Compound	Symmetry	Case	Theory	Surface energy [J m⁻²]
Al5RuY	No. 123	(112) face	ML-r2SCAN meta-GGA	1.5
Bi3In9Se2S4	No. 146	(01-12) face	ML-r2SCAN+rVV10	0.4
Bi2SnGa2	No. 127	(101) face	ML-r2SCAN+rVV10	0.4
Be6O	R-3m	(01-12) surface	ML-r2SCAN meta-GGA	1.7
LiY3AlTeP3Se	Imm2	(100) surface	ML-r2SCAN+rVV10	0.9
Os2TiLa6S9	No. 71	(103) face	ML-r2SCAN meta-GGA	0.7
YbFe2Si2	I4/mmm	(631) surface	ML-r2SCAN meta-GGA	1.7
CdLaCsO3	No. 11	(100) face	ML-r2SCAN meta-GGA	0.3